## triclinic Al3O5H in P-1
ML-r2SCAN results
shear modulus: 140 GPa

## HfSc3Ti3GeN4 in P-6m2
ML-r2SCAN results
shear modulus: 111 GPa

## tetragonal Mn2SCl2 in P-4
ML-r²SCAN+rVV10 results
shear modulus: 8.9 GPa

## tetragonal AuRh2La3 in P4/mmm
ML-r2SCAN results
shear modulus: 17.8 GPa